According to ML-r²SCAN+U, V4Fe2BiSb3O18F2 (space group R3, no. 146) has a stiffness coefficient c11 of 123 GPa. According to ML-DFT-r2SCAN, TbNiTi2 (space group Cmcm) has a stiffness coefficient c11 of 146 GPa. According to ML-DFT-r2SCAN, TiCu2Au2 (space group C2/m) has a stiffness coefficient c11 of 233 GPa. According to ML-DFT-r2SCAN, Y9Rh3C2 (space group P-3m1) has a stiffness coefficient c11 of 119 GPa. At the ML-r²SCAN+rVV10 level, BaSrAu2As2 (space group P-3m1) shows a stiffness coefficient c11 of 144 GPa. At the ML-DFT-r2SCAN level, Sc2Ru2B (space group Immm, no. 71) shows a stiffness coefficient c11 of 236 GPa. At the ML-DFT-r2SCAN level, La2Mg3Rh (space group P6_3/mmc, no. 194) shows a stiffness coefficient c11 of 71 GPa. At the ML-DFT-r2SCAN level, Zr2Ti2BAsC2 (space group P1, no. 1) shows a stiffness coefficient c11 of 327 GPa.